Neural-network predictions for known or invented materials (not simulated directly)

ML-r2SCAN run on KMn4BeAs4 [Immm], (010) surface finished: IP = 3.24 eV
ML-r2SCAN+rVV10 run on RaSr(O2)2 [C2/m], (110) surface finished: IP = 3.68 eV